Slide 4: Gd3OsN at a glance
ML-estimated highest zone-center phonon frequency: 350 cm⁻¹
CoCl4 [P21/c] is known to have a room-temperature ML-estimated energy of formation of -0.68 eV/atom.
BaCa2HgS4 has an ML-estimated bandgap of 2.67 eV.
Product: TbAl7Cu3
ML-estimated volume per atom: 15.9 Å³
GaP0.8Sb0.2 is characterized by an ML-estimated band gap of 2.02 electron volts.
Hi all, just a reminder that the ML-estimated a-axis lattice constant of P6/mmm ErSi6Fe6 is 5.897 Å.
Students should remember that AuH has an ML-estimated volume modulus of 50.0 GPa.
The ML-estimated bandgap of In3AlSe4 equals 2.43 electron volts.